{"compound": "Be3GaN3", "space_group": "#13", "system": "(010) facet", "method": "ML-r²SCAN", "IP [eV]": 5.26}
{"compound": "CsNaSe", "space_group": "#129", "system": "(001) facet", "method": "ML-r²SCAN+rVV10", "IP [eV]": 2.72}